Crystal; Space group; Functional; Modulus of elasticity in shear [GPa]
Ba₃GdScS₆; R-3c, No. 167; ML-r²SCAN+rVV10; 32.9